Properties predicted by machine learning for possibly hypothetical materials (not simulated directly).

Calculations on non-crystalline In–Ga–Se (25 at.% In, 7 at.% Ga and 68 at.% Se) with ML-r2SCAN (remark: a learned potential made the glass) yield an εs of 16.7.